Estimates for ideal, clean interfaces

ML-r2SCAN+rVV10 predicts that monoclinic Ga2Se3(010) covered by hexagonal Zr(0001) (remark: this method failed a lab check: work of separation) has a work of separation of 2.45 J m-2.
ML-r2SCAN+rVV10 gives cubic ZrN(100) covered by B2 HoRh(110) a work of separation of 2.33 J m-2.